Properties predicted by machine learning for real and hypothetical materials (not simulated directly).

Within ML-DFT-r2SCAN, the (001) facet of tetragonal Al3CoSc4 (space group No. 123) is found to have a surface energy γ of 1.6 J/m^2.
Within ML-DFT-r2SCAN, the (11-2) facet of monoclinic TiSi3 (space group No. 14) is found to have a surface energy γ of 1.5 J/m^2.